Learned estimates of DFT results (not first-principles results):

Calculations on a cubic NbN(100) contact to tetragonal Cu2CdGeTe4(001) with ML-r2SCAN+rVV10 with HSE06 band edges (remark: this method failed a lab check) yield an n-type barrier height of 0.0 eV. With ML-r2SCAN+rVV10 with HSE06 band edges, we obtain for the Sc(0001)/monolayer PtS2 contact (remark: this method failed a lab check) an n-type barrier height of 1.8 eV. Calculations on In10Sr5Si14O48 (P1) with ML-r²SCAN yield a rigidity modulus of 52 GPa. Calculations on Al2CoPd9 (P4/mmm) with ML-r²SCAN yield a bulk modulus B0 of 180 GPa. With ML-r2SCAN+rVV10, we obtain for a-Se0.56As0.22Ge0.22 (remark: a learned potential made the glass) a modulus of elasticity of 18 GPa. With ML-r2SCAN with HSE06 band edges, we obtain for a H interstitial in Ti6Li2O13 (C2/m) (remark: further charges may be stable) a (1+/0) charge transition level above the VBM of 3.9 eV. With ML-r²SCAN, we obtain for Zr5B2I6 (C2/m) a room-temperature resistivity of 95 μΩ-cm. Calculations on the V3Ir/c-BN(001) interface with ML-r²SCAN yield an areal energy density of the interface of 3.7 J/m2. With ML-r²SCAN, we obtain for amorphous Fe61B39 (remark: a learned potential made the glass) a mass density of 7.0 g/cm³. With an ML model of a dielectric-dependent hybrid with spin–orbit coupling, we obtain for the interface of BaHf0.5Ge0.5O3 with PbTiO3 on a (001) Ba0.5Ca0.5HfO3 substrate (remark: this method failed a lab check) a valence band offset (BaHf0.5Ge0.5O3 relative to PbTiO3) of -1.3 eV. With ML-r²SCAN, we obtain for Al3FeAc4O12 (Im-3m) a formation energy per atom of -3.4 eV atom⁻¹. Calculations on a dilute Ge solute in Ru (P63/mmc) with ML-r²SCAN yield a solution energy relative to the elemental solute of 0.2 eV. Calculations on a tetragonal NbP(001) contact to orthorhombic Bi2Al4O9(100) with ML-r2SCAN+rVV10 with HSE06 band edges (remark: this method failed a lab check) yield an n-type barrier height of 1.1 eV. With ML-r²SCAN, we obtain for Ca2SiO4 (I-42d) an ion-clamped dielectric constant (r²SCAN) of 2.8. With ML-r2SCAN with HSE06's shift, we obtain for a-Ti0.43Sr0.32Zr0.25O1.68 (remark: a learned potential made the glass; this method failed a lab check) an estimated Tauc gap of 4.5 eV. Calculations on a tetragonal SrWO4(001)/orthorhombic YCuS2(001) junction with ML-r2SCAN+rVV10 (remark: this method failed a lab check) yield an interfacial work of separation of 0.6 J/m2.